Rough figures, taken from calculations and perturbed at random

According to approximate HSE06, substitutional B on the Al sublattice next to C on the N site in wurtzite AlN (space group P63mc) has a charge transition level (0/-1) below the conduction band minimum of 3.92 eV.

According to approximate HSE06, the first-neighbour pair formed by a vacant Hf site and Ta on the Hf sublattice in HfZrO4 (space group Pc) (an ordered alloy) (remark: Ta_Hf–v_Hf(-4) may not be converged) has a -3/-4 level, VBM-referenced of 5.3 eV.

At the approximate HSE06 level, S on O's site in bixbyite In2O3 (remark: the host may rearrange around S_O(+6); S_O(+6) may not be converged; the host may rearrange around S_O(+4); S_O(+4) may not be converged) shows a (+6/+4) level measured from the valence band maximum of 0.41 eV.

At the approximate HSE06 level, Mg on the Sc sublattice immediately neighbouring Si substituting for Sc in cubic Sc2O3 (space group Ia-3) shows a binding energy of the neutral pair of 5.15 eV.

At the approximate HSE06 level, the Al_Hf substitutional defect next to the N_O substitutional defect in polar orthorhombic HfO2 (space group Pca21) (remark: Al_Hf–N_O(+4) has rearranged away from the named sites; the host may rearrange around N_O(+5); N_O(+5) may not be converged) shows a binding energy of the +4 complex of 3.5 eV.

At the approximate HSE06 level, a nearest-neighbor pair of N substituting for O and Cl at an O site in α-Al2O3 shows a complex binding energy for total charge +1 of 0.47 eV.

At the approximate HSE06 level, Si substituting for Ga and the H interstitial on neighbouring sites in InGaZnO4 (space group P2/m) (an ordered alloy) shows a binding energy (positive if they attract) (Fermi level at the conduction band's bottom) of 0.07 eV.

According to approximate HSE06, a complex of a single C atom replacing Si and an empty N lattice site at nearest-neighbour separation in β-Si3N4 (remark: C_Si–v_N can rearrange into a lower defect) has a transition level above valence band (+1/0) of 3.16 eV.

According to approximate HSE06, substitutional Ge on the Si site immediately neighbouring a single C atom replacing Si in Si-I has a binding energy of the neutral pair of -0.16 eV.

At the approximate HSE06 level, a nearest-neighbor pair of substitutional Cd on the Ga sublattice and substitutional B on the Ga sublattice in wurtzite GaN (space group P63mc) shows a 0/-1 thermodynamic level (from VBM) of 0.51 eV.

According to approximate HSE06, Ga at an As site next to a V_As vacancy in zinc-blende GaAs (remark: Ga_As–v_As can rearrange into a lower defect; v_As can rearrange into a lower defect) has a binding energy associated with Ga_As(-1) + v_As(+1) → Ga_As–v_As(0) of 0.91 eV.

At the approximate HSE06 level, a complex of Ga replacing a Zr atom and Sc at a Zr site in monoclinic ZrO2 (remark: the host may rearrange around Ga_Zr–Sc_Zr(0)) shows a charge-neutral pair binding energy of 1.64 eV.

At the approximate HSE06 level, a complex of N replacing an O atom and a vacancy on the O site in zircon (ZrSiO4) shows a complex binding energy, N_O(+1) + v_O(+2) → N_O–v_O(+3) of -0.08 eV.

At the approximate HSE06 level, the P_Si-V_C pair in 4H-SiC (space group P63mc) shows a (0/-1) level measured from the valence band maximum of 2.17 eV.

At the approximate HSE06 level, strontium on the lanthanum site beside a Si_La substitution in hexagonal La2O3 (space group P-3m1) shows a neutral binding energy of 4.54 eV.

At the approximate HSE06 level, the F_O-Na_Mg pair in MgO (space group Fm-3m) shows a binding energy in the neutral charge state of 7.14 eV.